Q: What does ML-r2SCAN+rVV10 give for LaY3Sn8Pd4 in P6mm?
A: The volumetric mass density is 7.85 g/cm^3.

Q: What does ML-r2SCAN+rVV10 give for Pm-3m MgAg(100) on P63/mmc LiO(11-20)?
A: The interface dipole barrier is 0.58 eV.

Task: estimate the ML-r2SCAN result for AlInNiP in I4/m.
Answer: stiffness matrix element C13 53 GPa

Q: What does ML-DD-r2SCANH with spin-orbit coupling give for strontium magnesium niobate in P-3m1?
A: The smallest vertical gap relative to the band gap E_g, both from DD-r2SCANH is 0.220 eV.